Machine-learning estimates, not calculations

Cu2O, interstitial Ti atom in charge state 0, cuprite; ML-r2SCAN; migration barrier 0.63 eV
β-Ga2O3, single F atom replacing O adjacent to C at an interstitial site; estimated HSE06 (remark: shallow levels aren't counted); transition level above valence band (+2/+1) 2.69 eV
ferroelectric orthorhombic hafnium oxide, carbon incorporated on the oxygen sublattice neighboring a vanadium interstitial; surrogate hybrid DFT (HSE06); binding energy (positive if they attract) (C_O(+4) + vanadium_i(+3) → C_O–vanadium_i(+7)) -1.19 eV
α-SnO (P4/nmm), Li at an interstitial site paired with Cr at an interstitial site at nearest-neighbour distance; ML-predicted HSE06 (remark: shallow levels aren't counted); (+3/+2) level measured from the valence band maximum 0.26 eV